Machine-learning estimates, not calculations

ML-predicted DFT (r2SCAN) run on hcp Co, diffusion of the H_{Co}-V_{Co} complex finished: migration barrier = 0.62 eV
ML-estimated DFT (r2SCAN) run on zircon-type ZrSiO₄, antimony diffusing interstitially, charge state +3 finished: migration barrier = 1.47 eV